Estimates, from a fitted model

Columns: ML-estimated band gap [eV]; ML-estimated melting temperature [kelvin]; ML-estimated Debye temperature Θ_D [K]; ML-estimated dielectric constant
Rb0.99Cs0.01LaSe2: 3.20, 1595, 202, 10.8
K2Sn(AsSe3)2: 1.50, 750, 167, 16.4
LiNb0.91Ta0.09O3: 3.86, 1485, 523, 40.8
Hg7.5As3.68P0.32Cl6: 1.85, 586, 135, 18.6
Hg3AsSe4Cl: 2.15, 770, 144, 22.1
Na2Mn0.2Re0.8H9: 4.55, 545, 338, 6.6
Ca2.9Ba0.1SbAs: 1.31, 1647, 279, 19.0
Cu1.07Al0.582In1.358O4: 2.19, 1747, 451, 12.2
KTb2Cu0.9Ag0.1Se4: 1.61, 1466, 222, 13.2
TmPS4: 3.00, 1261, 261, 9.4
K0.75Rb0.25I [#225]: 5.78, 886, 121, 4.96
La0.98Al0.01Fe0.99O3: 2.15, 2064, 468, 30.3
CsBa4S10C3Cl: 3.29, 1126, 191, 9.7
Ga2FePbBrO5: 2.36, 1361, 299, 14.4
BaAlGaSe4 [#125]: 3.22, 1397, 214, 8.9
V0.05W0.95S2: 1.94, 1626, 256, 11.4